# Properties predicted by machine learning for materials that may not exist (not first-principles results)

Compound & Theory & Remark & Formation energy relative to the pure elements [eV atom⁻¹] \\
\hline
amorphous N49Sc26W25 oxide & ML-r²SCAN+rVV10 & a learned potential made the glass & -2.20 \\
amorphous Zn$_{27.2}$Si$_{18.9}$O$_{31.2}$N$_{22.6}$ & ML-r²SCAN+rVV10 & a learned potential made the glass & -1.57 \\
amorphous zirconium silicon phosphorus oxide (Zr$_{0.61}$Si$_{0.33}$P$_{0.06}$O$_{2.03}$) & ML-r²SCAN+rVV10 & a learned potential made the glass & -3.33 \\
amorphous Se-Ga-Ta (23 at.% Ga and 13 at.% Ta, balance Se) & ML-r²SCAN+rVV10 & a learned potential made the glass & -0.66 \\